Estimates for ideal, clean interfaces

ML-estimated r²SCAN+rVV10 gives a Ni (111)/Pt2Ge (10-11) junction an ideal work of separation (W_sep) of 3.43 J/m^2.
ML-estimated r²SCAN+rVV10 predicts that P63/mmc Ta3AlC2(0001) on P-3m1 PtSe2(0001) has an ideal work of separation (W_sep) of 2.33 J/m^2.
ML-estimated r²SCAN+rVV10 predicts that a ScVO4 (110)/NaRhO2 (10-14) junction has an ideal work of separation (W_sep) of 1.06 J/m^2.
ML-estimated r²SCAN+rVV10 predicts that a TbZn (110)/HfTe3 (001) junction has an ideal work of separation (W_sep) of 1.65 J/m^2.
ML-estimated r²SCAN+rVV10 gives a TlSe (211)/SiSe2 (110) junction an ideal work of separation (W_sep) of 0.25 J/m^2.
ML-estimated r²SCAN+rVV10 predicts that a SrHfO3 (010)/LaSF (001) junction has an ideal work of separation (W_sep) of 1.21 J/m^2.
ML-estimated r²SCAN+rVV10 predicts that a Mo2C (101)/Zr (10-11) junction has an ideal work of separation (W_sep) of 4.71 J/m^2.
ML-estimated r²SCAN+rVV10 predicts that an AuSn (0001)/Rh (110) junction has an ideal work of separation (W_sep) of 3.39 J/m^2.